| Crystal | Space group | Theory | Estimated volume deformation potential of the minimum direct band gap [eV] |
|---|---|---|---|
| La2BiCuSe5 | Cmc21 | ML-r2SCAN+rVV10 | -0.02 |
| P14H28TiMg2O20 | P-1 | ML-r2SCAN+U+rVV10 | 0.46 |
| Ni2CaTeO6 | Fm-3m | ML-r2SCAN+U | -6.44 |
| Cs2BiSbTe4 | P21/c | ML-r2SCAN+rVV10 | -0.10 |
| BaLaBTe4 | P21/m | ML-r2SCAN | 2.05 |
| C7H3OBaF2 | P-1 | ML-r2SCAN+rVV10 | 0.91 |
| lanthanum orthotellurate | P21 | ML-r2SCAN | -3.55 |
| LiBe3InS5 | P1 | ML-r2SCAN | 0.05 |